# ML estimates for possibly hypothetical materials (not calculations)

β-Al0.5In0.5GaO3/β-In0.25Ga1.75O3 on β-Ga2O3(−201)
functional: an ML model of a dielectric-dependent hybrid with spin–orbit coupling
remark: this method failed a lab check
CBO (β-In₀.₂₅Ga₁.₇₅O₃ − β-Al₀.₅In₀.₅GaO₃): -0.14 eV

interface of β-In₀.₅Al₁.₅O₃ with β-Al₀.₂₅In₀.₂₅Ga₁.₅O₃ (substrate: β-Ga₂O₃(010))
functional: an ML model of a dielectric-dependent hybrid with spin–orbit coupling
remark: this method failed a lab check
CBO (β-Al₀.₂₅In₀.₂₅Ga₁.₅O₃ − β-Al₁.₅In₀.₅O₃): -0.82 eV

interface of β-Ga₁.₇₅In₀.₂₅O₃ with β-Al₀.₂₅In₀.₂₅Ga₁.₅O₃ (substrate: β-In₀.₅Ga₁.₅O₃(010))
functional: an ML model of a dielectric-dependent hybrid with spin–orbit coupling
remark: this method failed a lab check
CBO (β-Al₀.₂₅In₀.₂₅Ga₁.₅O₃ − β-In₀.₂₅Ga₁.₇₅O₃): 0.19 eV

interface of NaTaO₃ with KNbO₃ (substrate: Ba₀.₅Sr₀.₅TiO₃(001))
functional: an ML model of a dielectric-dependent hybrid with spin–orbit coupling
remark: this method failed a lab check
CBO (KNbO₃ − NaTaO₃): -1.06 eV

KNbO3/Ba0.5Pb0.5HfO3 on LaAl0.5Ga0.5O3(001)
functional: an ML model of a dielectric-dependent hybrid with spin–orbit coupling
remark: this method failed a lab check
CBO (Ba₀.₅Pb₀.₅HfO₃ − KNbO₃): 1.59 eV

interface of BaSn₀.₅Zr₀.₅O₃ with BaZrO₃ (substrate: SrHf₀.₅Sn₀.₅O₃(001))
functional: an ML model of a dielectric-dependent hybrid with spin–orbit coupling
remark: this method failed a lab check
CBO (BaZrO₃ − BaZr₀.₅Sn₀.₅O₃): -1.29 eV

SrZrO3/SrSnO3 on SrTiO3(001)
functional: an ML model of a dielectric-dependent hybrid with spin–orbit coupling
remark: this method failed a lab check
CBO (SrSnO₃ − SrZrO₃): -1.56 eV

interface of β-Ga₁.₂₅Al₀.₇₅O₃ with β-Al₁.₅In₀.₂₅Ga₀.₂₅O₃ (substrate: β-Al₀.₂₅Ga₁.₇₅O₃(010))
functional: an ML model of a dielectric-dependent hybrid with spin–orbit coupling
remark: this method failed a lab check
CBO (β-Al₁.₅In₀.₂₅Ga₀.₂₅O₃ − β-Al₀.₇₅Ga₁.₂₅O₃): 0.18 eV

interface of Pb₀.₅Ba₀.₅ZrO₃ with PbTiO₃ (substrate: LaScO₃(001))
functional: an ML model of a dielectric-dependent hybrid with spin–orbit coupling
remark: this method failed a lab check
CBO (PbTiO₃ − Ba₀.₅Pb₀.₅ZrO₃): -1.38 eV

interface of Ba₀.₅Pb₀.₅Hf₀.₂₅Ti₀.₇₅O₃ with PbTi₀.₇₅Sn₀.₂₅O₃ (substrate: SrSnO₃(001))
functional: an ML model of a dielectric-dependent hybrid with spin–orbit coupling
remark: this method failed a lab check
CBO (PbSn₀.₂₅Ti₀.₇₅O₃ − Ba₀.₅Pb₀.₅Hf₀.₂₅Ti₀.₇₅O₃): 0.07 eV

interface of LaScO₃ with Bi₀.₅Y₀.₅ScO₃ (substrate: BiScO₃(001))
functional: an ML model of a dielectric-dependent hybrid with spin–orbit coupling
remark: this method failed a lab check
CBO (Y₀.₅Bi₀.₅ScO₃ − LaScO₃): -1.19 eV

interface of PbGeO₃ with SrGe₀.₇₅Hf₀.₂₅O₃ (substrate: Ba₀.₅Sr₀.₅TiO₃(001))
functional: an ML model of a dielectric-dependent hybrid with spin–orbit coupling
remark: this method failed a lab check
CBO (SrHf₀.₂₅Ge₀.₇₅O₃ − PbGeO₃): 2.80 eV

NaTaO3/La0.5Y0.5LuO3 on KNb0.75Sb0.25O3(001)
functional: an ML model of a dielectric-dependent hybrid with spin–orbit coupling
remark: this method failed a lab check
CBO (La₀.₅Y₀.₅LuO₃ − NaTaO₃): 2.94 eV

interface of SrTiO₃ with BiSc₀.₇₅Al₀.₂₅O₃ (substrate: La₀.₅Y₀.₅ScO₃(001))
functional: an ML model of a dielectric-dependent hybrid with spin–orbit coupling
remark: this method failed a lab check
CBO (BiAl₀.₂₅Sc₀.₇₅O₃ − SrTiO₃): 0.55 eV

interface of β-Ga₀.₇₅Al₁.₂₅O₃ with β-In₀.₅Al₁.₅O₃ (substrate: β-In₀.₂₅Ga₁.₇₅O₃(010))
functional: an ML model of a dielectric-dependent hybrid with spin–orbit coupling
remark: this method failed a lab check
CBO (β-Al₁.₅In₀.₅O₃ − β-Al₁.₂₅Ga₀.₇₅O₃): -0.39 eV

interface of SrTi₀.₇₅Sn₀.₂₅O₃ with KTaO₃ (substrate: SrZr₀.₅Ti₀.₅O₃(001))
functional: an ML model of a dielectric-dependent hybrid with spin–orbit coupling
remark: this method failed a lab check
CBO (KTaO₃ − SrSn₀.₂₅Ti₀.₇₅O₃): -0.04 eV

interface of SrGe₀.₇₅Zr₀.₂₅O₃ with NaTaO₃ (substrate: SrTiO₃(001))
functional: an ML model of a dielectric-dependent hybrid with spin–orbit coupling
remark: this method failed a lab check
CBO (NaTaO₃ − SrZr₀.₂₅Ge₀.₇₅O₃): -0.62 eV

SrSnO3/KTa0.5Nb0.5O3 on SrTiO3(001)
functional: an ML model of a dielectric-dependent hybrid with spin–orbit coupling
remark: this method failed a lab check
CBO (KTa₀.₅Nb₀.₅O₃ − SrSnO₃): -0.88 eV

interface of β-AlGaO₃ with β-Ga₁.₂₅Al₀.₇₅O₃ (substrate: β-AlIn₀.₂₅Ga₀.₇₅O₃(001))
functional: an ML model of a dielectric-dependent hybrid with spin–orbit coupling
remark: this method failed a lab check
CBO (β-Al₀.₇₅Ga₁.₂₅O₃ − β-AlGaO₃): -0.28 eV

interface of LaLu₀.₅Al₀.₅O₃ with BaSnO₃ (substrate: PbSnO₃(001))
functional: an ML model of a dielectric-dependent hybrid with spin–orbit coupling
remark: this method failed a lab check
CBO (BaSnO₃ − LaAl₀.₅Lu₀.₅O₃): -3.91 eV

PbSn0.75Ti0.25O3/KNbO3 on La0.5Bi0.5AlO3(001)
functional: an ML model of a dielectric-dependent hybrid with spin–orbit coupling
remark: this method failed a lab check
CBO (KNbO₃ − PbSn₀.₇₅Ti₀.₂₅O₃): -1.14 eV

SrSnO3/KTa0.5Nb0.5O3 on LaInO3(001)
functional: an ML model of a dielectric-dependent hybrid with spin–orbit coupling
remark: this method failed a lab check
CBO (KTa₀.₅Nb₀.₅O₃ − SrSnO₃): -0.32 eV

interface of PbTi₀.₅Sn₀.₅O₃ with PbSnO₃ (substrate: SrZrO₃(001))
functional: an ML model of a dielectric-dependent hybrid with spin–orbit coupling
remark: this method failed a lab check
CBO (PbSnO₃ − PbSn₀.₅Ti₀.₅O₃): -0.24 eV

interface of NaTaO₃ with La₀.₅Y₀.₅Al₀.₂₅Sc₀.₇₅O₃ (substrate: K₀.₅Ag₀.₅Nb₀.₇₅Sb₀.₂₅O₃(001))
functional: an ML model of a dielectric-dependent hybrid with spin–orbit coupling
remark: this method failed a lab check
CBO (La₀.₅Y₀.₅Al₀.₂₅Sc₀.₇₅O₃ − NaTaO₃): 2.34 eV

interface of NaTaO₃ with KSb₀.₇₅Ta₀.₂₅O₃ (substrate: LSAT(001))
functional: an ML model of a dielectric-dependent hybrid with spin–orbit coupling
remark: this method failed a lab check
CBO (KTa₀.₂₅Sb₀.₇₅O₃ − NaTaO₃): -1.02 eV

BaZrO3/PbHf0.25Sn0.75O3 on SrZr0.75Sn0.25O3(001)
functional: an ML model of a dielectric-dependent hybrid with spin–orbit coupling
remark: this method failed a lab check
CBO (PbHf₀.₂₅Sn₀.₇₅O₃ − BaZrO₃): -0.88 eV

β-Al0.5In0.5GaO3/β-Ga2O3 on β-Al0.25Ga1.75O3(−201)
functional: an ML model of a dielectric-dependent hybrid with spin–orbit coupling
remark: this method failed a lab check
CBO (β-Ga₂O₃ − β-Al₀.₅In₀.₅GaO₃): -0.06 eV

KNbO3/Sr0.5Pb0.5Sn0.75Ge0.25O3 on SrTiO3(001)
functional: an ML model of a dielectric-dependent hybrid with spin–orbit coupling
remark: this method failed a lab check
CBO (Sr₀.₅Pb₀.₅Sn₀.₇₅Ge₀.₂₅O₃ − KNbO₃): 0.73 eV

KTa0.5Sb0.5O3/SrTiO3 on SrZr0.5Hf0.5O3(001)
functional: an ML model of a dielectric-dependent hybrid with spin–orbit coupling
remark: this method failed a lab check
CBO (SrTiO₃ − KTa₀.₅Sb₀.₅O₃): -0.62 eV

interface of KNb₀.₅Ta₀.₅O₃ with Ca₀.₅Ba₀.₅ZrO₃ (substrate: PrScO₃(001))
functional: an ML model of a dielectric-dependent hybrid with spin–orbit coupling
remark: this method failed a lab check
CBO (Ba₀.₅Ca₀.₅ZrO₃ − KTa₀.₅Nb₀.₅O₃): 1.92 eV

interface of β-Al₁.₂₅In₀.₅Ga₀.₂₅O₃ with β-Al₀.₇₅In₀.₅Ga₀.₇₅O₃ (substrate: β-In₀.₂₅Ga₁.₇₅O₃(010))
functional: an ML model of a dielectric-dependent hybrid with spin–orbit coupling
remark: this method failed a lab check
CBO (β-Al₀.₇₅In₀.₅Ga₀.₇₅O₃ − β-Al₁.₂₅In₀.₅Ga₀.₂₅O₃): -0.42 eV

LaAl0.5In0.5O3/PbZr0.5Ge0.5O3 on GdScO3(001)
functional: an ML model of a dielectric-dependent hybrid with spin–orbit coupling
remark: this method failed a lab check
CBO (PbZr₀.₅Ge₀.₅O₃ − LaAl₀.₅In₀.₅O₃): -2.24 eV